Estimates, from a fitted model

Each compound, then its ML-estimated band gap energy [eV]
Cd3Te2I2, 2.35
ZrCu3Te4As3, 0.68
RbFe$_2$P$_5$O$_{16}$, 2.79
LaBiTe$_2$O, 0.48
BaMn$_{0.08}$Co$_{3.92}$P$_4$O$_{18}$, 1.77
AsLuO8Sb2 (I4_1/amd), 3.95
Sr2GeS4, 3.11
Cu$_{0.4}$GaMn$_{0.6}$O$_2$, 2.40
CsPbI$_{1.75}$Br$_{1.25}$, 2.09
Gd$_{0.03}$Tb$_{0.97}$Fe$_2$BO$_6$, 2.12
ZnBAs2, 1.35
F$_4$K$_2$Te, 3.71
Cu2ZnSnS2.97Se1.03, 1.42
Ir4InPSe9, 0.92
BaNd0.02La1.98Ti3O10, 3.38
Al0.95Ga0.05As0.9Sb0.1, 1.91
LiLaTaIO$_5$, 3.22
Ir$_{0.67}$S$_{1.85}$O$_{0.15}$, 1.27
MgW$_{0.9}$S$_{0.1}$O$_4$, 4.00
Zr24H56SbO9N4, 2.32
tetragonal ZnY$_{0.96}$Bi$_{0.04}$AsO (No. 129), 1.74
MgSn$_3$TeS$_6$, 1.71
ZnTi$_2$(VO$_5$)$_2$, 2.45
AlAgTeS, 2.61
O$_9$H$_7$I$_2$Nb, 3.32
cubic AlSb$_{0.95}$As$_{0.05}$ (No. 216), 1.61
Ba$_2$MgSc$_2$WO$_9$, 3.62
CuAgCdSiS$_4$, 2.58
NaTlS$_2$, 2.09
Zn$_{0.95}$Sr$_{0.05}$O, 3.21
K$_2$Hg$_3$Te$_4$, 1.48
Ba$_2$AuGdO$_4$, 3.01